K2WO4 [I4/mmm, no. 139], oxygen-site vacancy | ML-HSE06 (remark: further charges may be stable) | charge-state transition level (0/+1) referenced to the VBM: 3.14 eV
Sc2Te2S [R-3m], interstitial Te | ML-r2SCAN+rVV10 with HSE06 band edges (remark: further charges may be stable) | charge-state transition level (0/+1) referenced to the VBM: 0.25 eV
SiB2O5 [C222_1, no. 20], silicon-on-oxygen antisite defect | ML-r2SCAN with HSE06 band edges (remark: further charges may be stable) | charge-state transition level (0/+1) referenced to the VBM: 3.43 eV
Na3AlF6 [Pna2_1, no. 33], interstitial fluorine | ML-HSE06 (remark: further charges may be stable) | charge-state transition level (0/+1) referenced to the VBM: 0.82 eV
ZnCd3Ga8O16 [Fd-3m, no. 227], substitutional gadolinium impurity at the zinc site | ML-r2SCAN with HSE06 band edges (remark: further charges may be stable; 4f levels left out) | charge-state transition level (0/+1) referenced to the VBM: 3.66 eV
ZnTa2O6 [Pbcn, no. 60], substitutional tungsten impurity at the tantalum site | ML-DD-RSH-CAM (remark: further charges may be stable) | charge-state transition level (0/+1) referenced to the VBM: 4.13 eV
MgAl4S7 [Pmn2_1, no. 31], substitutional zirconium impurity at the aluminum site | ML-HSE06 (remark: further charges may be stable) | charge-state transition level (0/+1) referenced to the VBM: 2.59 eV
Ba3Si6O9N4 [P3, no. 143], silicon-on-oxygen antisite defect | ML-r2SCAN with HSE06 band edges (remark: further charges may be stable) | charge-state transition level (0/+1) referenced to the VBM: 2.83 eV
kesterite AgCuZnSnSe4, substitutional nickel impurity at the copper site | ML-HSE06 (remark: further charges may be stable) | charge-state transition level (0/+1) referenced to the VBM: 0.45 eV
NaInO2 [R-3m, no. 166], interstitial sodium | ML-r2SCAN+rVV10 with HSE06 band edges (remark: further charges may be stable) | charge-state transition level (0/+1) referenced to the VBM: 3.56 eV
YZnIn5As8 [Cc, no. 9], substitutional tin impurity at the arsenic site | ML-HSE06 (remark: further charges may be stable) | charge-state transition level (0/+1) referenced to the VBM: 0.19 eV
Zn2SnO4 [P4_122, no. 91], substitutional aluminum impurity at the zinc site | ML-r2SCAN with HSE06 band edges (remark: further charges may be stable) | charge-state transition level (0/+1) referenced to the VBM: 3.24 eV
Ba3GeO5 [I-4, no. 82], germanium-site vacancy | ML-r2SCAN with HSE06 band edges (remark: further charges may be stable) | charge-state transition level (0/+1) referenced to the VBM: 1.32 eV
ordered GaAs0.75P0.25 [I-42m, no. 121], interstitial arsenic | ML-r2SCAN with HSE06 band edges (remark: further charges may be stable) | charge-state transition level (0/+1) referenced to the VBM: 0.76 eV
AgGaSe2 [I-42d], Se on Ga's site | ML-HSE06 (remark: further charges may be stable) | charge-state transition level (0/+1) referenced to the VBM: 0.48 eV
CaAu2O4 [I4_1/a, no. 88], hydrogen at an interstitial site | ML-r2SCAN with HSE06 band edges (remark: further charges may be stable) | charge-state transition level (0/+1) referenced to the VBM: 2.40 eV
C8H8N2S2 [P2_1/c, no. 14], nitrogen-site vacancy | ML-DD-RSH-CAM (remark: further charges may be stable) | charge-state transition level (0/+1) referenced to the VBM: 1.22 eV
Ca3P2S8 [P-3m1, no. 164], interstitial calcium | ML-r2SCAN+rVV10 with HSE06 band edges (remark: further charges may be stable) | charge-state transition level (0/+1) referenced to the VBM: 2.29 eV
Rb2NaNbS4 [Fddd, no. 70], rubidium-on-sodium antisite defect | ML-r2SCAN+rVV10 with HSE06 band edges (remark: further charges may be stable) | charge-state transition level (0/+1) referenced to the VBM: 0.37 eV
Cu2GaAlTe4 [I-4, no. 82], substitutional calcium impurity at the copper site | ML-r2SCAN+rVV10 with HSE06 band edges (remark: further charges may be stable) | charge-state transition level (0/+1) referenced to the VBM: 1.47 eV
MgTe [F-43m], Al on Mg's site | ML-DD-RSH-CAM (remark: further charges may be stable) | charge-state transition level (0/+1) referenced to the VBM: 3.35 eV
SrCaSi [Pnma], Sc on Ca's site | ML-r2SCAN with HSE06 band edges (remark: further charges may be stable) | charge-state transition level (0/+1) referenced to the VBM: 0.84 eV
Hg3(AsO4)2 [P2_1/c, no. 14], substitutional iridium impurity at the mercury site | ML-HSE06 (remark: further charges may be stable) | charge-state transition level (0/+1) referenced to the VBM: 1.98 eV
ordered Ge0.5Si0.5As [P6_3mc, no. 186], arsenic-on-silicon antisite defect | ML-DD-RSH-CAM (remark: further charges may be stable) | charge-state transition level (0/+1) referenced to the VBM: 0.59 eV